These calculated values have been blurred a little, so none is exact

Q: What does approximate DFT-HSE06 give for the Sr-Ti pair (Sr_Hf–Ti_Hf) in monoclinic hafnium dioxide (No. 14) (remark: the host may rearrange around Sr_Hf–Ti_Hf(+1); a lower state of Sr_Hf–Ti_Hf(+1) may be missing; the host may rearrange around Sr_Hf(+2))?
A: The pair binding energy for Fermi level at the host's own trapped hole's level (energy cost of separating the pair) is 0.41 eV.

Q: What does approximate DFT-HSE06 give for Be on Si's site next to F on C's site in 4H-SiC (P63mc)?
A: The ε(+/-) − E_v is 2.07 eV.

Task: estimate the approximate DFT-HSE06 result for N on O's site next to N on O's site in HfZrO4 (Pc) (an ordered alloy) (remark: N_O–N_O(+4) may not be converged).
Answer: ε(4+/3+) − E_v 1.82 eV

Q: What does approximate DFT-HSE06 give for Cd on Ga's site next to Cd on Ga's site in wurtzite GaN (P63mc)?
A: The ε(-/2-) − E_v is 1.71 eV.

Q: What does approximate DFT-HSE06 give for the Al-vacancy pair (Al_Sc–V_Sc) in cubic scandium(III) oxide (remark: the host may rearrange around Al_Sc–v_Sc(+1); the host may rearrange around v_Sc(+1))?
A: The pair binding energy for Al_Sc^{×} + V_Sc^{•} -> (Al_Sc–V_Sc)^{•} (energy cost of separating the pair) is 0.59 eV.

Q: What does approximate DFT-HSE06 give for the Ge-vacancy pair (Ge_Al–V_Al) in w-aluminium nitride?
A: The ε(-/2-) − E_v is 2.06 eV.

Q: What does approximate DFT-HSE06 give for the Ge-N pair (Ge_Zr–N_O) in monoclinic zirconium oxide (No. 14)?
A: The pair binding energy for E_F at midgap (energy cost of separating the pair) is 0.4 eV.

Q: What does approximate DFT-HSE06 give for the Cl-vacancy pair (Cl_O–V_O) in wurtzite zinc monoxide (No. 186)?
A: The pair binding energy for Cl_O^{•} + V_O^{×} -> (Cl_O–V_O)^{•} (energy cost of separating the pair) is -0.26 eV.

Task: estimate the approximate DFT-r2SCAN result for interstitial C diffusion in rutile germanium oxide (charge state +4).
Answer: ΔE_m ([0 0 1] direction) 1.04 eV

Task: estimate the approximate DFT-HSE06 result for O on N's site next to a vacancy of Si in beta-Si3N4 (P63/m) (remark: the host may rearrange around O_N–v_Si(+1); the host may rearrange around O_N–v_Si(0); O_N–v_Si can rearrange into a lower defect).
Answer: ε(+/0) − E_v 0.88 eV

Task: estimate the approximate DFT-HSE06 result for the Ge-Zr pair (Ge_Y–Zr_Y) in C-type yttrium(III) oxide.
Answer: ε(2+/0) − E_v 3.4 eV

Task: estimate the approximate DFT-HSE06 result for the Ta-vacancy pair (Ta_Mo–V_S) in 2H-molybdenum(IV) sulfide.
Answer: ε(-/2-) − E_v 1.45 eV

Q: What does approximate DFT-HSE06 give for Sn on Si's site next to interstitial Cu in diamond cubic Si (Fd-3m)?
A: The pair binding energy for Sn_Si^{×} + Cu_i^{•} -> (Sn_Si–Cu_i)^{•} (energy cost of separating the pair) is 0.1 eV.

Task: estimate the approximate DFT-HSE06 result for the S-Na pair (S_O–Na_i) in alpha-quartz silicon(IV) oxide (No. 154).
Answer: pair binding energy for E_F at midgap (energy cost of separating the pair) -3.12 eV

Q: What does approximate DFT-HSE06 give for the Li-N pair (Li_Mg–N_O) in rock salt magnesium monoxide?
A: The pair binding energy for neutral defects (energy cost of separating the pair) is 1.49 eV.

Task: estimate the approximate DFT-HSE06 result for a lattice vacancy in diamond-cubic germanium (remark: at or just beyond a band edge in HSE06).
Answer: ε(+/0) − E_v 0.31 eV